Approximate values from a learned model for possibly hypothetical materials (not simulated directly).

## β-AlGaO3/β-Al0.5In0.25Sc1.25O3 heterojunction, strained to β-Ga2O3 (001)
an ML model of a dielectric-dependent hybrid+SOC results
remark: this method failed a lab check
hole barrier from the first layer into the second layer: -0.06 eV

## Y0.5Bi0.5ScO3/Sr0.5Pb0.5Zr0.75Sn0.25O3 on SrZr0.75Sn0.25O3(001)
an ML model of a dielectric-dependent hybrid+SOC results
remark: this method failed a lab check
hole barrier from the first layer into the second layer: 0.06 eV

## SrSnO3/BaSn0.5Ge0.5O3 on SrHfO3(001)
an ML model of a dielectric-dependent hybrid+SOC results
remark: this method failed a lab check
hole barrier from the first layer into the second layer: -0.56 eV

## β-AlGa0.5In0.5O3/β-Al1.25In0.25Ga0.5O3 heterojunction, strained to β-Al0.75Ga1.25O3 (010)
an ML model of a dielectric-dependent hybrid+SOC results
remark: this method failed a lab check
hole barrier from the first layer into the second layer: 0.14 eV